ML-r2SCAN meta-GGA gives C4H3N3O (Pna21) a largest thickness coupling k2 of 0.94 %.